Estimates for ideal, clean interfaces

Compound; Method; Remark; Work of separation W_sep [J/m2]
Tm (0001)/Nb3Pt (111); ML-estimated r2SCAN+rVV10; -; 3.73
Te2O5 (001)/PbF2 (111); ML-estimated r2SCAN+rVV10; -; 0.56
Y3Ge5 (001)/NiSi2 (110); ML-estimated r2SCAN+rVV10; -; 1.65
LuIr2 (100)/MgTiO3 (01-12); ML-estimated r2SCAN+rVV10; this method failed a lab check: work of separation; 2.35
Re (10-11)/RbHoS2 (10-11); ML-estimated r2SCAN+rVV10; this method failed a lab check: work of separation; 1.48
BaAgSb (11-20)/KLaTe2 (0001); ML-estimated r2SCAN+rVV10; -; 0.53
KZnF3 (100)/Si (111); ML-estimated r2SCAN+rVV10; -; 1.09
TmNiSb (110)/SnO2 (110); ML-estimated r2SCAN+rVV10; -; 1.88